Rough figures, taken from calculations and perturbed at random

m-HfO$_2$, Lu–S defect pair ($\mathrm{Lu_{Hf}}$–$\mathrm{S_{O}}$)
functional: approximate HSE06 hybrid DFT
remark: Lu_Hf–S_O(+7) may not be converged; the host may rearrange around Lu_Hf–S_O(+5); Lu_Hf–S_O(+5) may not be converged; a level of Lu_Hf–S_O may be missing
(7+/5+) thermodynamic transition level above the valence band edge: 1.18 eV

4H-SiC, Mg–Ti defect pair ($\mathrm{Mg_{Si}}$–$\mathrm{Ti_{Si}}$)
functional: approximate HSE06 hybrid DFT
binding energy of the complex (neutral pair from neutral constituents, isolated defects minus complex): 0.65 eV

bixbyite Y$_2$O$_3$ (#206), interstitial Zn diffusion, q = +2
functional: approximate r2SCAN meta-GGA
three-dimensional migration energy: 0.31 eV

low quartz (SiO$_2$), C–S defect pair ($\mathrm{C_{O}}$–$\mathrm{S_{O}}$)
functional: approximate HSE06 hybrid DFT
(+/0) thermodynamic transition level above the valence band edge: 3.23 eV

corundum (Al$_2$O$_3$), F–Y defect pair ($\mathrm{F_{O}}$–$\mathrm{Y_{Al}}$)
functional: approximate HSE06 hybrid DFT
binding energy of the complex (neutral pair from neutral constituents, isolated defects minus complex): 0.36 eV

wurtzite AlN, Li–Ti defect pair ($\mathrm{Li_{Al}}$–$\mathrm{Ti_{Al}}$)
functional: approximate HSE06 hybrid DFT
binding energy of the complex (neutral pair from neutral constituents, isolated defects minus complex): 3.05 eV